Estimated by a model fitted to DFT

compound, method, remark, work of separation [J/m²]
Zn(0001)/ScB2(11-20) junction, ML-estimated r2SCAN+rVV10, -, 2.74
P-3m1 AgScSe2(10-10) on Cmcm BaZnOS(001), ML-estimated r2SCAN+rVV10, -, 0.89
TiO(20-1)/MgAg(100) junction, ML-estimated r2SCAN+rVV10, -, 1.63
NaCl(110)/KNdTe2(10-14) junction, ML-estimated r2SCAN+rVV10, -, 0.37
Ir(111) on a SiO2(111) (α-cristobalite type) substrate, ML-estimated r2SCAN+rVV10, this method failed a lab check: a work of adhesion's change between two substrates, 0.77
P63mc MoN(10-10) on Ibam SiSe2(010), ML-estimated r2SCAN+rVV10, this method failed a lab check: work of separation, 0.94
Cr3C2(001)/TaN(10-10) (P-62m) junction, ML-estimated r2SCAN+rVV10, -, 5.66
NiSi3P4(100)/GeAsSe(001) junction, ML-estimated r2SCAN+rVV10, -, 0.23